Machine-learning estimates, not calculations

We ran ML-predicted HSE06 on B on Si's site next to interstitial Li in 4H-SiC (P63mc) and found that its reaction energy gain for B_Si(-1) + Li_i(+1) → B_Si–Li_i(0) is 1.28 eV.